Read every value below as a machine-learned estimate of what the stated method would give, not as a calculation or measurement. Some random noise has been added.

Checked the ML-HSE06 complex binding energy (sum of the two neutral formation energies minus that of the neutral pair) for a defect pair in β-Si3N4 with interstitial Na next to the Bi_N substitutional defect and got -0.4 eV.
As for the O interstitial next to substitutional N on the F site in fluorite CaF2, the binding energy (energy released when two neutral defects form a neutral pair) with ML-HSE06 comes out at 4.5 eV.
The entry for Cu at an interstitial site and a single Al interstitial on neighbouring sites in GaN (P63mc) records the ML-HSE06 neutral-pair binding energy as about 0.77 eV.
Applied to the nearest-neighbour pair of one Ti atom in place of a host La atom and Ru on the La sublattice in La2O3 (P-3m1), ML-HSE06 gives the binding energy (drop in energy from two distant neutral defects to one neutral pair) as about 1.3 eV.
In the case of Cu2O (Pn-3m) with a single H atom replacing O sitting right next to an interstitial Mo atom, the defect binding energy (pair and separate parts all uncharged, positive means bound) from ML-HSE06 is about 1.7 eV.
Entry for Sb substituting for Ga paired with the Pt_i defect at nearest-neighbour distance in crystalline InGaZnO4, with Ga and Zn ordered in rows (remark: all defects neutral): ML-HSE06 binding energy = 0.5 eV.
Using ML-HSE06, we find that the complex binding energy (sum of the two neutral formation energies minus that of the neutral pair) for a pair of adjacent defects in zinc-blende GaSb comprising Sr occupying one Ga site and the Pd interstitial is about 1.6 eV.
